Machine-learning estimates, not calculations

| Compound | Theory | Work of separation (WoS) [J m-2] |
|---|---|---|
| TaRu (110) (P4/mmm) grown on TiH2 (112) (I4/mmm) | ML-estimated r2SCAN+rVV10 | 3.1 |
| Sr (0001) (P63/mmc) grown on CrSb (10-10) (P63/mmc) | ML-estimated r2SCAN+rVV10 | 1.6 |